Al$_{0.8125}$In$_{0.1875}$As/In$_{0.9375}$Ga$_{0.0625}$As$_{0.1875}$P$_{0.8125}$ interface, coherently strained to (001)-oriented InP
functional: ML-HSE06 + spin-orbit coupling
remark: this method failed a lab check
ΔE$_v$ (In$_{0.1875}$Al$_{0.8125}$As relative to In$_{0.9375}$Ga$_{0.0625}$As$_{0.1875}$P$_{0.8125}$): 0.00 eV

Al$_{0.375}$In$_{0.625}$P/Hg$_{0.3125}$Zn$_{0.6875}$S$_{0.875}$Se$_{0.125}$ interface, coherently strained to (001)-oriented Ge$_{0.96875}$Sn$_{0.03125}$
functional: ML-HSE06 + spin-orbit coupling
remark: this method failed a lab check
ΔE$_v$ (In$_{0.625}$Al$_{0.375}$P relative to Hg$_{0.3125}$Zn$_{0.6875}$S$_{0.875}$Se$_{0.125}$): 0.34 eV

Al$_{0.6875}$In$_{0.3125}$As/Hg$_{0.625}$Cd$_{0.375}$S$_{0.875}$Te$_{0.125}$ interface, coherently strained to (001)-oriented GaSb
functional: ML-HSE06 + spin-orbit coupling
remark: this method failed a lab check
ΔE$_v$ (In$_{0.3125}$Al$_{0.6875}$As relative to Hg$_{0.625}$Cd$_{0.375}$S$_{0.875}$Te$_{0.125}$): 0.36 eV

In0.5Ga0.5P/AlAs0.0625P0.9375 on GaAs(001)
functional: ML-HSE06 + spin-orbit coupling
remark: this method failed a lab check
ΔE$_v$ (In$_{0.5}$Ga$_{0.5}$P relative to AlAs$_{0.0625}$P$_{0.9375}$): 0.38 eV

Mg$_{0.5}$Hg$_{0.5}$Se/Ga$_{0.9375}$In$_{0.0625}$Sb interface, coherently strained to (001)-oriented GaSb
functional: ML-HSE06 + spin-orbit coupling
remark: this method failed a lab check
ΔE$_v$ (Hg$_{0.5}$Mg$_{0.5}$Se relative to In$_{0.0625}$Ga$_{0.9375}$Sb): -1.37 eV

Al$_{0.9375}$Ga$_{0.0625}$As$_{0.3125}$P$_{0.6875}$/Al$_{0.375}$Ga$_{0.625}$As$_{0.4375}$P$_{0.5625}$ interface, coherently strained to (001)-oriented GaAs
functional: ML-HSE06 + spin-orbit coupling
remark: this method failed a lab check
ΔE$_v$ (Al$_{0.9375}$Ga$_{0.0625}$As$_{0.3125}$P$_{0.6875}$ relative to Al$_{0.375}$Ga$_{0.625}$As$_{0.4375}$P$_{0.5625}$): -0.37 eV

In0.4375Ga0.5625As/In0.3125Ga0.6875P on InP(001)
functional: ML-HSE06 + spin-orbit coupling
remark: this method failed a lab check
ΔE$_v$ (In$_{0.4375}$Ga$_{0.5625}$As relative to In$_{0.3125}$Ga$_{0.6875}$P): 0.17 eV

Si0.90625Sn0.09375/Si0.875Ge0.125 on Si(001)
functional: ML-HSE06 + spin-orbit coupling
remark: this method failed a lab check
ΔE$_v$ (Si$_{0.90625}$Sn$_{0.09375}$ relative to Si$_{0.875}$Ge$_{0.125}$): 0.27 eV

In$_{0.375}$Al$_{0.625}$As$_{0.625}$P$_{0.375}$/In$_{0.5625}$Al$_{0.125}$Ga$_{0.3125}$As interface, coherently strained to (110)-oriented InP$_{0.9375}$Sb$_{0.0625}$
functional: ML-HSE06 + spin-orbit coupling
remark: this method failed a lab check
ΔE$_v$ (In$_{0.375}$Al$_{0.625}$As$_{0.625}$P$_{0.375}$ relative to In$_{0.5625}$Al$_{0.125}$Ga$_{0.3125}$As): -0.27 eV

Ga$_{0.5625}$Al$_{0.4375}$As/In$_{0.1875}$Al$_{0.625}$Ga$_{0.1875}$Sb interface, coherently strained to (001)-oriented GaAs
functional: ML-HSE06 + spin-orbit coupling
remark: this method failed a lab check
ΔE$_v$ (Al$_{0.4375}$Ga$_{0.5625}$As relative to In$_{0.1875}$Al$_{0.625}$Ga$_{0.1875}$Sb): -1.20 eV

Ga$_{0.1875}$Al$_{0.8125}$Sb/Al$_{0.9375}$Ga$_{0.0625}$Sb interface, coherently strained to (001)-oriented InP
functional: ML-HSE06 + spin-orbit coupling
remark: this method failed a lab check
ΔE$_v$ (Al$_{0.8125}$Ga$_{0.1875}$Sb relative to Ga$_{0.0625}$Al$_{0.9375}$Sb): 0.07 eV

Ga$_{0.1875}$Al$_{0.8125}$As/Al$_{0.375}$Ga$_{0.625}$As$_{0.625}$P$_{0.375}$ interface, coherently strained to (001)-oriented GaP
functional: ML-HSE06 + spin-orbit coupling
remark: this method failed a lab check
ΔE$_v$ (Al$_{0.8125}$Ga$_{0.1875}$As relative to Al$_{0.375}$Ga$_{0.625}$As$_{0.625}$P$_{0.375}$): -0.03 eV

gallium nitride/Zn$_{0.9375}$Mg$_{0.0625}$O interface, coherently strained to (0001)-oriented GaN
functional: ML-HSE06 + spin-orbit coupling
remark: this method failed a lab check
ΔE$_v$ (GaN relative to Mg$_{0.0625}$Zn$_{0.9375}$O): -0.05 eV

Ga$_{0.875}$In$_{0.125}$As/Al$_{0.1875}$Ga$_{0.8125}$As$_{0.625}$P$_{0.375}$ interface, coherently strained to (001)-oriented ZnSe
functional: ML-HSE06 + spin-orbit coupling
remark: this method failed a lab check
ΔE$_v$ (In$_{0.125}$Ga$_{0.875}$As relative to Al$_{0.1875}$Ga$_{0.8125}$As$_{0.625}$P$_{0.375}$): 0.29 eV

ZnSe$_{0.3125}$S$_{0.6875}$/aluminum phosphide interface, coherently strained to (001)-oriented GaAs
functional: ML-HSE06 + spin-orbit coupling
remark: this method failed a lab check
ΔE$_v$ (ZnS$_{0.6875}$Se$_{0.3125}$ relative to AlP): -0.34 eV

InP$_{0.8125}$As$_{0.1875}$/indium phosphide interface, coherently strained to (110)-oriented In$_{0.625}$Al$_{0.375}$As
functional: ML-HSE06 + spin-orbit coupling
remark: this method failed a lab check
ΔE$_v$ (InAs$_{0.1875}$P$_{0.8125}$ relative to InP): 0.10 eV

In0.3125Ga0.6875Sb/MgS0.4375Te0.5625 on In0.375Ga0.625Sb(001)
functional: ML-HSE06 + spin-orbit coupling
remark: this method failed a lab check
ΔE$_v$ (In$_{0.3125}$Ga$_{0.6875}$Sb relative to MgS$_{0.4375}$Te$_{0.5625}$): 1.55 eV

GaAs0.5625Sb0.4375/In0.8125Al0.1875As on GaAs(001)
functional: ML-HSE06 + spin-orbit coupling
remark: this method failed a lab check
ΔE$_v$ (GaAs$_{0.5625}$Sb$_{0.4375}$ relative to In$_{0.8125}$Al$_{0.1875}$As): 0.40 eV

Ga$_{0.0625}$Al$_{0.9375}$N/In$_{0.1875}$Al$_{0.375}$Ga$_{0.4375}$N interface, coherently strained to (10$\bar{1}$0)-oriented AlN
functional: ML-HSE06 + spin-orbit coupling
remark: this method failed a lab check
ΔE$_v$ (Al$_{0.9375}$Ga$_{0.0625}$N relative to In$_{0.1875}$Al$_{0.375}$Ga$_{0.4375}$N): -0.82 eV

Al0.25Ga0.75As/Al0.125Ga0.875As0.625P0.375 on GaAs(001)
functional: ML-HSE06 + spin-orbit coupling
remark: this method failed a lab check
ΔE$_v$ (Al$_{0.25}$Ga$_{0.75}$As relative to Al$_{0.125}$Ga$_{0.875}$As$_{0.625}$P$_{0.375}$): 0.04 eV

In0.3125Ga0.6875As/Al0.5Ga0.5As0.4375Sb0.5625 on AlP(001)
functional: ML-HSE06 + spin-orbit coupling
remark: this method failed a lab check
ΔE$_v$ (In$_{0.3125}$Ga$_{0.6875}$As relative to Al$_{0.5}$Ga$_{0.5}$As$_{0.4375}$Sb$_{0.5625}$): -0.41 eV

AlSb$_{0.625}$As$_{0.375}$/In$_{0.8125}$Al$_{0.0625}$Ga$_{0.125}$As interface, coherently strained to (001)-oriented In$_{0.7}$Al$_{0.3}$As
functional: ML-HSE06 + spin-orbit coupling
remark: this method failed a lab check
ΔE$_v$ (AlAs$_{0.375}$Sb$_{0.625}$ relative to In$_{0.8125}$Al$_{0.0625}$Ga$_{0.125}$As): 0.06 eV

In$_{0.75}$Al$_{0.1875}$Ga$_{0.0625}$As/Al$_{0.75}$In$_{0.25}$Sb interface, coherently strained to (001)-oriented InAs
functional: ML-HSE06 + spin-orbit coupling
remark: this method failed a lab check
ΔE$_v$ (In$_{0.75}$Al$_{0.1875}$Ga$_{0.0625}$As relative to In$_{0.25}$Al$_{0.75}$Sb): -0.45 eV

AlSb$_{0.75}$P$_{0.25}$/Zn$_{0.9375}$Hg$_{0.0625}$Te interface, coherently strained to (001)-oriented InP
functional: ML-HSE06 + spin-orbit coupling
remark: this method failed a lab check
ΔE$_v$ (AlP$_{0.25}$Sb$_{0.75}$ relative to Hg$_{0.0625}$Zn$_{0.9375}$Te): 0.08 eV